Approximate values from a learned model.

[ML-r2SCAN+rVV10 with HSE06 band edges] P-3m1 CaMg2N2(0001) on C2/m Gd3BiO3(20-1), fit 2 (remark: 4f levels left out): hole barrier from the film into the substrate = -1.96 eV
[ML-r2SCAN+rVV10 with HSE06 band edges] Ibam SiSe2(010) on Fm-3m KCl(100), fit 3: hole barrier from the film into the substrate = 1.01 eV
[ML-r2SCAN+rVV10 with HSE06 band edges] F-43m SiC(110) on Fm-3m BaTe(100): hole barrier from the film into the substrate = -0.36 eV
[ML-r2SCAN+rVV10 with HSE06 band edges] R-3m TlErS2(0001) on F-43m ZnS(100), fit 2 (remark: 4f levels left out): hole barrier from the film into the substrate = 1.30 eV
[ML-r2SCAN+rVV10 with HSE06 band edges] I-42m Cu2CdSiTe4(110) on P-4m2 InGaAs2(100) [zincblende (110)]: hole barrier from the film into the substrate = -0.14 eV
[ML-r2SCAN+rVV10 with HSE06 band edges] Cmc2_1 Si2N2O(110) on I4/mmm Li2CN2(101): hole barrier from the film into the substrate = -0.63 eV
[ML-r2SCAN+rVV10 with HSE06 band edges] Ia-3 Y2O3(110) on Pbam PbZrO3(100): hole barrier from the film into the substrate = -1.41 eV
[ML-r2SCAN+rVV10 with HSE06 band edges] P-3m1 La2O2Se(0001) on P63/mmc MoTe2(0001), fit 2: hole barrier from the film into the substrate = 0.15 eV
[ML-r2SCAN+rVV10 with HSE06 band edges] P-4m2 AlInP2(112) [zincblende (110)] on Fm-3m PbS(111): hole barrier from the film into the substrate = -0.90 eV
[ML-r2SCAN+rVV10 with HSE06 band edges] P21/c Ag2SiS3(001) on I4/mmm Ca4As2O(001): hole barrier from the film into the substrate = -1.38 eV
[ML-r2SCAN+rVV10 with HSE06 band edges] Fm-3m NaCl(100) on C2/m MgMoO4(110): hole barrier from the film into the substrate = 0.17 eV
[ML-r2SCAN+rVV10 with HSE06 band edges] Ia-3 Y2O3(110) on P3_121 GaAsO4(01-12): hole barrier from the film into the substrate = 1.40 eV